Surrogate-model predictions

3C-SiC, first-neighbour pair formed by P on the C sublattice and substitutional Ga on the Si site | surrogate HSE06 | binding energy for Ga_Si(-1) + P_C(+1) → Ga_Si–P_C(0): 0.58 eV
α-quartz SiO2, Cu_i defect and substitutional F on the O site on neighbouring sites | estimated HSE06 | binding energy of the pair in charge state 0: 2.59 eV